Approximate values from a learned model for materials that may not exist (not simulated directly)

When CaIr3Ga4 [P4/mmm] is calculated with ML-r²SCAN, the resistivity–mean free path product along the best axis is 12.0 ×10⁻¹⁶ Ω m².
We ran ML-r²SCAN on Ca10Ga3Sn2Zr [Imm2] and found that its resistivity–mean free path product along the best axis is 45.5 ×10⁻¹⁶ Ω m².